Rough figures, taken from calculations and perturbed at random

Within approximate HSE06, Li at an interstitial site paired with the Al-on-Hf substitution at nearest-neighbour distance in m-HfO2 (remark: some electrons of Al_Hf–Li_i(-1) may be the host's own) is found to have a binding energy (positive if they attract) (Al_Hf(-1) + Li_i(0) → Al_Hf–Li_i(-1)) of 1.12 eV.